ML estimates for real and hypothetical materials (not first-principles results).

[ML-r2SCAN with hybrid band edges] amorphous Y0.8Si0.2O1.16N0.29 on GaN (remark: a learned potential made the glass; this method failed a lab check): CBO (Y0.8Si0.2O1.16N0.29 relative to GaN) = 1.59 eV
[ML-r2SCAN with hybrid band edges, after melting in r2SCAN] amorphous HfO2 on GaAs (remark: this method failed a lab check): CBO (HfO2 relative to GaAs) = 2.07 eV